Estimated by a model fitted to DFT

bulk hexagonal BN, substitutional In on the B sublattice paired with K substituting for B by ML-estimated HSE06 -> binding energy for E_F pinned at the conduction band's bottom -0.08 eV
rutile SnO2 [P42/mnm], Si on O's site next to interstitial Be by ML-HSE06 -> fixed-charge binding energy for Si_O(+6) + Be_i(+2) → Si_O–Be_i(+8) -2.81 eV
bixbyite In2O3 [Ia-3], one Ga atom in place of a host In atom and a single K atom replacing In on neighbouring sites by ML-estimated HSE06 -> binding energy (positive if they attract) (Ga_In(0) + K_In(0) → Ga_In–K_In(0)) 0.74 eV
Al2O3, interstitial Sb with charge +1, corundum by surrogate r2SCAN -> activation energy for migration 2.12 eV
zinc-blende CdTe, interstitial Si atoms, q = 0 by ML-predicted r2SCAN -> migration barrier 0.54 eV
o-HfO2 [Pca21], As atom occupying an O site paired with a Te atom occupying an O site by ML-estimated HSE06 -> binding energy (positive if they attract) (As_O(-1) + Te_O(-2) → As_O–Te_O(-3)) 0.53 eV
diamond, interstitial C in the first coordination shell of Fe at an interstitial site by estimated HSE06 -> binding energy of the pair in charge state -1 4.67 eV
TiSi2, vacancy-assisted Lu on Si sites (with V_Si), C54 by ML-estimated r2SCAN -> migration barrier 1.8 eV